Surrogate-model predictions

ML-estimated r2SCAN+rVV10 predicts that bct In(001) on top of tetragonal Sn(101) has an interface separation energy of 1 J m-2.
ML-estimated r2SCAN+rVV10 predicts that cubic Fe(110) on top of rutile-type IrO2(100) has an interface separation energy of 3.7 J m-2.
ML-estimated r2SCAN+rVV10 gives orthorhombic Pd7Se4(010) on top of orthorhombic SrSn(010) an interface separation energy of 1.9 J m-2.
ML-estimated r2SCAN+rVV10 predicts that cubic BaZrO3(100) on top of tetragonal Sr4As2O(001) has an interface separation energy of 1.4 J m-2.